At the ML-r²SCAN+rVV10 level, Y4S3 (space group R-3m) shows an estimated band gap of 0.00 eV. According to ML-r²SCAN+rVV10, tetragonal TlGaAl₂As₄ (space group I-42m) has a rigidity modulus of 38.5 GPa. According to ML-r²SCAN+rVV10, orthorhombic Bi₂S₃ (space group Pnma) has an average linear thermal expansion coefficient at room temperature of 15.2 ppm/°C. According to ML-r²SCAN+rVV10, trigonal Pd₂InTe₃ (space group P-3m1) has a formation energy per atom of -0.39 eV atom⁻¹.